BiGe₂O₁₂RuV₃ (R3̄m, No. 166)
functional: ML-r²SCAN
lead of parallel spins over the best other order: -4 meV per magnetic atom

CrLaO₆W (P3̄1c, No. 163)
functional: ML-r²SCAN+U
distance to the next conduction band of its spin: 0.0 eV